Compound  Symmetry  Functional  Remark  Predicted band gap [eV]
NH6PO4  I-42d  ML-DD-RSH-CAM with spin-orbit coupling  -  10.43
Ca2CdZnTi4O12  Pmmn  ML-HSE06 hybrid DFT  -  3.80
BaCa3ZnAsBr7  P42/n  ML-HSE06 hybrid DFT  -  2.94
BaSrHgS3  Cmcm  ML-HSE06 hybrid DFT  -  2.54
BiHf8Zr7O32  Cm  ML-HSE06 hybrid DFT  -  2.10
Nb11Cr6OsO48  P1  ML-HSE06 hybrid DFT  -  1.86
CsRbC2  Pnma  ML-HSE06 hybrid DFT  -  4.67
Pd3N4  I-43d  ML-HSE06 hybrid DFT  -  0.00
Y2MgGeO6  R-3  ML-HSE06 hybrid DFT  -  6.50
NdYSc2O6  I-4m2  ML-GW (G0W0@HSE06)  4f levels left out  6.30
K3La3ZrS8  R-3m  ML-HSE06 hybrid DFT  -  3.04
Li2SeCl6  R-3  ML-HSE06 hybrid DFT  -  3.84